Machine-learning estimates for known or invented materials

compound  space group  functional  result
Na$_{5}$Y$_{4}$Mg$_{2}$Ge$_{4}$O$_{16}$F$_{5}$  P2$_{1}$/c, No. 14  ML-r2SCAN  vibrational free energy (100 K) 60.3 meV/atom
BCl3  P63/m  ML-r2SCAN+rVV10 shifted to the HSE06 gap  refractive index at 589 nm (across c) 1.76
Zr$_{4}$FeN$_{2}$  Cmcm, No. 63  ML-r2SCAN  resistivity times mean free path along worst axis 42.5 ×10⁻¹⁶ Ω m²
RbHfSe2  P-3m1, #164  ML-r2SCAN+rVV10  transverse sound speed 2.16 km/s
Mg2FeSnO6  P-1, #2  ML-r2SCAN+U  electron mass (along c) 3.0 m_e
HgInAlTe$_{3}$Se  P1, No. 1  ML-r2SCAN+rVV10 and r2SCAN  hole polaron mass 0.43 m_e
RbSi$_{3}$Mo$_{2}$IO$_{14}$  P$\bar{1}$, No. 2  ML-HSE06  predicted least direct gap with spin-orbit coupling 3.41 eV
Ba$_{2}$HfTaO$_{6}$  C2/m, No. 12  ML-r2SCAN  resistivity times mean free path 21.8 ×10⁻¹⁶ Ω m²